Within ML-r2SCAN, NaHoF4 (sodium holmium fluoride) (C2/c, No. 15) is found to have a CBM effective mass of 0.58 mₑ.

Within ML-HSE06 with spin-orbit coupling where it matters, over all directions, Li3Cs3Si2CN6 (P4/nmm, No. 129) (carriers: electrons) is found to have a CBM effective mass of 0.63 mₑ.

VTi6O12 (P-1, No. 2) was studied in ML-r2SCAN+U, where its CBM effective mass equals 5.7 mₑ.

Within ML-r2SCAN+U, Rh2MnO4 (C2/m, No. 12) is found to have a CBM effective mass of 1.10 mₑ.